# A fitted model's guesses for known or invented materials (not calculations)

At the ML-DFT (PBEsol) level, monoclinic CsGdP$_4$O$_{12}$ [No. 14] shows a predicted band gap of 4.07 eV.
According to ML-DFT (r2SCAN), the tetragonal TiCo$_4$As$_4$ (110) surface [No. 87] has an adsorption energy of H by r2SCAN of 0.01 eV.
At the ML-r2SCAN+rVV10 with HSE06 band edges level, a Te$_{\mathrm{Bi}}$ center in rhombohedral BiSb$_3$Te$_6$ [No. 166] (at the chemical potential limit most favorable to the defect) (remark: further charges may be stable) shows a formation energy with Fermi level in mid gap of 0.65 eV.
According to ML-DFT (r2SCAN), the Si_Hf–Hf_Si double antisite in orthorhombic HfSiO$_4$ [No. 65] (charge: 0) has an energy to exchange two nearby atoms of 2.50 eV.
At the ML-r2SCAN+rVV10 level, Re(0001) on OsO2(110) (rutile structure) (remark: this method failed a lab check) shows a work of separation of 3.07 J/m².
At the ML-DFT (r2SCAN) level, orthorhombic ScMn$_3$C$_2$ [No. 38] shows a bulk modulus of 137 GPa.
At the ML-DFT (r2SCAN) level, tetragonal SrNi$_2$GeP [No. 107] shows a bulk modulus of 80 GPa.
At the ML-DFT (r2SCAN) level, the cubic Ra(NO$_3$)$_2$ (100) surface [No. 205] (from the bulk band edges) shows an ionization potential of 8.02 eV.
According to ML-DFT (r2SCAN), the hexagonal ThCr$_3$As$_2$ (10$\bar{1}$0) surface [No. 191] has a work function of 3.91 eV.
According to ML-r2SCAN+rVV10, CdGaFeTe2Se2 [P1] (remark: without LO-TO splitting) has a highest zone-center phonon frequency of 258 cm⁻¹.
At the ML-r2SCAN+rVV10 level, the cubic TiCu$_2$ (311) surface [No. 227] shows a surface energy of 2.25 J/m².
At the ML-DFT (PBEsol) level, GaTiN2 [P4/mmm] shows a resistivity at 300 K of 18.1 μΩ cm.
According to ML-HSE06 + spin-orbit coupling, the SiGe (34.375% Ge)/SiGe (25% Ge) heterojunction, (110) orientation, at the in-plane lattice constant of Ge (remark: this method failed a lab check) has an electron barrier from the first layer into the second of -0.06 eV.
According to ML-DFT (r2SCAN), Mg4TiGe3O12 [R-3] has a shear modulus of 99 GPa.
At the ML-DFT (r2SCAN) level, the rhombohedral Ba$_6$RhS (01$\bar{1}$2) surface [No. 148] shows a surface energy of 0.30 J/m².
At the ML-r2SCAN+rVV10 with HSE06 band edges level, a SrPd$_5$(10$\bar{1}$0)/CdSnAs$_2$(110) stack (remark: this method failed a lab check) shows an electron barrier of -0.27 eV.